Estimates, from a fitted model

Columns: ML-estimated linear thermal expansion coefficient [10⁻⁶ K⁻¹]; ML-estimated bulk modulus [gigapascals]; ML-estimated room-temperature thermal conductivity [W/(m K)]; ML-estimated Debye temperature [kelvin]
Cr3N2, 10.3 267 14.0 680
CaV3.8Fe0.2Cu3O12, 9.8 222 3.06 630
NaNd(SiO3)2 (No. 15), 10.6 94 2.19 490
PrIn2Rh2C, 10.3 127 12.4 250
Rh0.9V0.1O2, 7.5 245 10.3 480
Sr2PrNbO6, 8.9 130 1.71 410
TiZr0.97Cu0.03F6.5, 1.5 53 2.77 370
Eu2P8C3Se9, 14.8 21.9 1.58 180
ordered In1.5Al0.5O3, 8.0 191 8.9 490
MgBaGe2As4, 9.2 48.7 2.67 250
Pt0.9Pd0.1, 9.1 280 62 240
S0.87Se0.13, 30.6 9.8 1.71 170
TlCuF3 (Pm-3m), 18.6 50 1.53 240
BaP4OsPt2O15, 9.6 58 3.71 320
HoRh2B2N, 7.4 226 16.9 360
KBiHf2O6, 6.7 138 2.00 400